Surrogate-model predictions

Ta₄AlC₃(0001)/Ta₂Te₃(201̄)
functional: surrogate r2SCAN+rVV10
work of separation (WoS): 1.57 J m⁻²

HfGeTe₄(010)/La₂TiO₅(100)
functional: surrogate r2SCAN+rVV10
work of separation (WoS): 0.52 J m⁻²

VB(010)/TiAl(001)
functional: surrogate r2SCAN+rVV10
work of separation (WoS): 5.54 J m⁻²

RuS₂(100)/SrS₂(112)
functional: surrogate r2SCAN+rVV10
work of separation (WoS): 1.02 J m⁻²

I-4 Ti3Ge(101) on P-421c Pd4S(100)
functional: surrogate r2SCAN+rVV10
work of separation (WoS): 4.54 J m⁻²

Cmcm NiB(111) on P63/mmc WS2(0001)
functional: surrogate r2SCAN+rVV10
remark: this method failed a lab check: work of separation
work of separation (WoS): 0.36 J m⁻²

GeSb₂Te₄(0001)/Dy₂O₂Te(103)
functional: surrogate r2SCAN+rVV10
work of separation (WoS): 0.32 J m⁻²

PtTe₂(0001)/Bi₂Ir₂O₇(111)
functional: surrogate r2SCAN+rVV10
work of separation (WoS): 0.99 J m⁻²

Ir₃Si₄(100)/MoB₂(011̄2)
functional: surrogate r2SCAN+rVV10
work of separation (WoS): 3.67 J m⁻²

Ti(0001)/TbMg(100)
functional: surrogate r2SCAN+rVV10
work of separation (WoS): 2.86 J m⁻²

TaN(101̄1) [P6̄2m]/PbBr₂(001)
functional: surrogate r2SCAN+rVV10
remark: this method failed a lab check: work of separation
work of separation (WoS): 0.99 J m⁻²

AlTaO₄(001)/BaSiO₃(001)
functional: surrogate r2SCAN+rVV10
work of separation (WoS): 1.34 J m⁻²

Pnma BaSi2O5(100) on R-3m Sr2NI(10-14)
functional: surrogate r2SCAN+rVV10
work of separation (WoS): 0.7 J m⁻²

ScS(100)/Ag₃Sn(001)
functional: surrogate r2SCAN+rVV10
work of separation (WoS): 1.04 J m⁻²

Nb₃B₂(110)/Nb(110)
functional: surrogate r2SCAN+rVV10
work of separation (WoS): 5.44 J m⁻²

P4/mmm TaRu(110) on Pnma Co2Si(100)
functional: surrogate r2SCAN+rVV10
work of separation (WoS): 5.21 J m⁻²